Note: every value here is a machine-learned estimate of the named method's result; none was calculated or measured. Some random noise has been added.

The dopant segregation energy (best interface site relative to the semiconductor interior, negative if the interface is preferred) for the FeB4/Si(110) heterointerface hosting one Ni atom in an interstitial position (remark: an idealized interface), according to ML-estimated r2SCAN, is -1.5 eV.
Property: segregation energy (dopant energy at the best interface site minus that inside the semiconductor); system: S at a site normally held by Si at an interface site in the LaCu2/Si(111) stack (remark: an idealized interface); ML-estimated r2SCAN value: -2.2 eV.
Q: What is the ML-estimated r2SCAN relaxed work of separation (cost per unit area of detaching the film, with the impurity on the more favourable face) for the Au(001)/rock salt-type TiN(001) interface with an amount of H equivalent to 0.50 ML (remark: not checked against measurements)? A: 0.5 J/m².
Q: What is the ML-estimated r2SCAN segregation energy (energy change on moving the dopant from inside the semiconductor to its most stable interface site) for the B-on-Si substitution at the interface between TaB2 and Si(001) (remark: an idealized interface)? A: -0.62 eV.
With ML-estimated HSE06, the interstitial-to-cluster binding energy for the defect in Ge made by adding interstitial Cl to a cluster of three Bi substituted next to a vacancy (remark: all defects neutral) is 1.86 eV.
What does ML-estimated r2SCAN give for the work of separation (relaxed, with the impurity staying on whichever surface gives the lower energy) of TiN(001)/sinoite-type Si2N2O(110) with 7.9 atoms/nm² of C between film and substrate (remark: not checked against measurements)? 0.9 J/m2.
Density functional theory with ML-estimated r2SCAN puts the interface segregation energy (referenced to the dopant inside the semiconductor, negative if the best interface site attracts it) for an interstitial Sc atom where ZrGe2 (C49) meets Si(001) (remark: an idealized interface) at -1.8 eV.
Within the ML-estimated r2SCAN approximation, the impurity-modified work of separation for Al(111)/Ti-ended aluminium diboride-type TiB2(0001) with B at an areal density of 5.4 nm^-2 between film and substrate (remark: not checked against measurements) takes the value about 3.32 J/m2.
Within ML-estimated r2SCAN, the dopant segregation energy (best interface site relative to the semiconductor interior, negative if the interface is preferred) for an extra B atom between lattice sites at the Ge(110) face beneath a layer of GdSi (remark: an idealized interface) comes to -3.3 eV.
Here the pair binding energy for a complex of the Cl_i defect and P on the O sublattice at nearest-neighbour separation in cuprite Cu2O (remark: all defects neutral) is given by ML-estimated HSE06 as about 0.7 eV.
In this work, the defect binding energy (pair and separate parts all uncharged, positive means bound) for the nearest-neighbour configuration of an interstitial Cu atom and a single W interstitial in rutile TiO2 at the ML-estimated HSE06 level is -0.2 eV.
Note that the ML-estimated r2SCAN+rVV10 work of adhesion (energy per area to part the interface into relaxed surfaces, leaving the impurity where the energy is lower) for ZnTiO3(10-14) (ilmenite structure) covered first with O at 14.2 atoms per nm² and then with TiN(001) (remark: this method failed a lab check: a work of adhesion's change between two substrates) is 0.83 J/m2.
For the binding energy (energy released when two neutral defects form a neutral pair) of the O-on-P substitution next to N on the P sublattice in zinc-blende GaP, ML-estimated HSE06 yields about 0.6 eV.
Using ML-estimated r2SCAN, we find that the segregation energy (dopant energy at the best interface site minus that inside the semiconductor) for the C_i defect at the interface that Ge(110) forms with Ir2Si (remark: an idealized interface) is -2.8 eV.
